Estimates for ideal, clean interfaces

{"formula": "monoclinic MoO2(10-1)/orthorhombic FeP2(001) stack", "xc": "surrogate r²SCAN+rVV10", "remark": "this method failed a lab check: work of separation", "work of separation [J m-2]": 2.32}
{"formula": "tetragonal Sn(100)/α-V3S(110) stack", "xc": "surrogate r²SCAN+rVV10", "work of separation [J m-2]": 1.93}
{"formula": "P6422 TaSi2(10-10) on C2/m NbAs2(001)", "xc": "surrogate r²SCAN+rVV10", "work of separation [J m-2]": 3.72}
{"formula": "cubic SrPd2(110)/cubic Y2O3(110) stack", "xc": "surrogate r²SCAN+rVV10", "remark": "this method failed a lab check: work of separation", "work of separation [J m-2]": 1.39}
{"formula": "Si-ended Mo3Si(110) (A15 type)–Cu(111) interface", "xc": "surrogate r²SCAN+rVV10", "remark": "this method has passed no lab check, and failed one on pairs that react", "work of separation [J m-2]": 3.13}
{"formula": "cubic LaTe(100)/monoclinic Ni5Ge3(110) stack", "xc": "surrogate r²SCAN+rVV10", "work of separation [J m-2]": 1.94}
{"formula": "R32 Ni3Se2(10-11) on P6322 Ni3N(11-21)", "xc": "surrogate r²SCAN+rVV10", "work of separation [J m-2]": 1.98}
{"formula": "Pm-3m MgAu(110) on Ccce AuSn4(110)", "xc": "surrogate r²SCAN+rVV10", "work of separation [J m-2]": 1.28}